Output of a DFT surrogate for possibly hypothetical materials (not calculations):

## AuGe2LaZn (space group I-4m2, no. 119)
ML-r2SCAN results
estimated Eg: 0.0 eV